Surrogate-model predictions

theta-alumina in C2/m, monoclinic, pair made of the Li interstitial and substitutional Ti on the Al site
functional: ML-estimated HSE
pairing energy for Ti_Al^{+} + Li_i^{+} -> (Ti_Al–Li_i)^{2+} (positive means attraction): -0.52 eV